Surrogate-model predictions

ML-estimated HSE run on 2H-MoS2 (space group P63/mmc), Re on Mo's site next to Re on Mo's site finished: binding energy (positive if they attract) (between neutral defects) = 0.26 eV
ML-HSE run on Si2N2O (space group Cmc2_1, #36), I substitutional on N complexed with an Y substitutional on Si finished: binding energy (positive if they attract) (I_N(0) + Y_Si(-1) → I_N–Y_Si(-1)) = 0.81 eV